Machine-learning estimates, not calculations

Formula, Symmetry, System, Method, Result
3C-SiC, -, Si-site As with an adjacent Si vacancy carrying total charge -2, ML-HSE06, migration barrier 3.49 eV
GeO2, P3121, "vacancy-mediated Se diffusion, α-quartz, on O's site, paired with a vacancy of O, charge +2", ML-r2SCAN, migration energy 2.92 eV